Estimated by a model fitted to DFT

| Crystal | Space group | Case | Theory | Result |
|---|---|---|---|---|
| theta-Al2O3 | C2/m | C on O's site next to interstitial Cr | estimated hybrid DFT (HSE06) | E<sub>bind</sub> for p-type limit, E<sub>F</sub> = E<sub>v</sub> (positive if bound) -3.47 eV |
| monoclinic hafnium oxide | P2<sub>1</sub>/c | complex of a copper-on-hafnium substitution and a vacancy on the hafnium sublattice | ML-predicted hybrid DFT (HSE06) | E<sub>bind</sub> for Cu<sub>Hf</sub>′′′ + V<sub>Hf</sub>′′′′ → (Cu<sub>Hf</sub>–V<sub>Hf</sub>)′′′′′′′ (positive if bound) -1.45 eV |